Output of a DFT surrogate for materials that may not exist (not first-principles results)

ML-DFT-r2SCAN predicts that strontium magnesium tungstate (Sr<sub>2</sub>MgWO<sub>6</sub>) (space group C2/m) has an optical birefringence of 0.012.